{"compound": "1L arsenene/zirconium silicon sulfide interface", "method": "ML-r2SCAN+rVV10 with HSE06 band edges", "remark": "this method failed a lab check", "electron injection barrier [eV]": 1.3}
{"compound": "Sc3CrS6", "space_group": "#148", "method": "ML-DFT-HSE06", "predicted VBM–CBM gap [eV]": 2.0}
{"compound": "LaPd2Si2", "space_group": "#139", "system": "(0 0 1) face", "method": "ML-DFT-r2SCAN", "electron work function [eV]": 2.3}
{"compound": "Mn10Al6V3B6Mo5", "space_group": "#127", "method": "ML-DFT-r2SCAN", "predicted VBM–CBM gap [eV]": 0.0}
{"compound": "interface of gallium phosphide with Ga0.6875In0.3125P, pseudomorphic on InP(001)", "method": "ML-HSE06 + spin-orbit coupling", "remark": "this method failed a lab check", "CBO (In0.3125Ga0.6875P relative to GaP) [eV]": 0.2}
{"compound": "Ba3AcMnCrO8", "space_group": "#38", "method": "ML-r2SCAN+U and HSE06", "high-frequency relative permittivity": 4.6}
{"compound": "Zr2NiIr4Sb3", "space_group": "#115", "method": "ML-DFT-r2SCAN", "predicted VBM–CBM gap [eV]": 0.0}
{"compound": "Be3As2", "space_group": "#137", "method": "ML-G0W0 with spin-orbit coupling", "predicted VBM–CBM gap [eV]": 1.3}
{"compound": "Ti21Al7Ga3Sn16Ir12", "space_group": "#146", "method": "ML-DFT (LDA)", "compression modulus [GPa]": 152}
{"compound": "Ta4Mn5V6Fe5", "space_group": "#55", "method": "ML-DFT-r2SCAN", "shear modulus G [GPa]": 101}
{"compound": "monolayer SnS on Re(0001)", "method": "ML-r2SCAN+rVV10 with HSE06 band edges", "remark": "this method failed a lab check", "electron injection barrier [eV]": 0.9}
{"compound": "anti-anatase-structured dimolybdenum nitride (100) with a palladium(001) overlayer", "method": "ML-r2SCAN+rVV10", "remark": "this method failed a lab check", "W_sep [J/m2]": 3.8}
{"compound": "hexagonal vanadium diboride (10-11) on a γ-AgI(111)A substrate, lattice match 3", "method": "ML-r2SCAN+rVV10 with HSE06 band edges", "remark": "this method failed a lab check", "electron injection barrier [eV]": 1.1}
{"compound": "Ta3Se2", "space_group": "#139", "method": "ML-DFT-r2SCAN", "Drude plasma frequency calculated with r2SCAN [eV]": 4.2}
{"compound": "NaCaSiO3(OH)", "space_group": "#4", "system": "substitutional Al on the Si site", "method": "ML-DFT-HSE06", "remark": "further charges may be stable", "acceptor ionization energy (0/-1) [eV]": 1.1}
{"compound": "Sc3In3Ni14Mo", "space_group": "C2/m", "method": "ML-DFT-r2SCAN", "compression modulus [GPa]": 164}
{"compound": "Cu2MgO2", "space_group": "#141", "method": "ML-DFT-HSE06", "predicted VBM–CBM gap [eV]": 2.6}
{"compound": "BeNb2CdO7", "space_group": "F-43m", "method": "ML-DFT-r2SCAN", "compression modulus [GPa]": 191}
{"compound": "melt-quenched amorphous Bi–Ta–Al–Nb–O (14.2 at.% Bi, 12.8 at.% Ta, 4.1 at.% Al, 2.7 at.% Nb and 66.2 at.% O)", "method": "ML-r2SCAN+rVV10", "remark": "a learned potential made the glass", "energy of formation from the elements [eV per atom]": -2.5}
{"compound": "melt-quenched amorphous SiAsTe (atomic ratio Si:As:Te = 2:17:81)", "method": "ML-r2SCAN+D3", "remark": "a learned potential made the glass", "form. energy [eV per atom]": 0.1}
{"compound": "Ir7PtBi6Sb3S7", "space_group": "#146", "method": "ML-DFT-r2SCAN", "r2SCAN high-frequency relative permittivity": 21}
{"compound": "Rh2Ti3Se7S", "space_group": "#1", "method": "ML-DFT-r2SCAN", "compression modulus [GPa]": 68}
{"compound": "Tb9Y6Pt20", "space_group": "#173", "method": "ML-DFT-r2SCAN", "ΔHf [eV per atom]": -1.3}
{"compound": "interface between Nb0.6Hf0.4O1.67N0.42 and germanium", "method": "ML-r2SCAN with hybrid band edges", "remark": "a learned potential made the glass; this method failed a lab check", "conduction band discontinuity (Nb0.6Hf0.4O1.67N0.42 relative to Ge) [eV]": 1.0}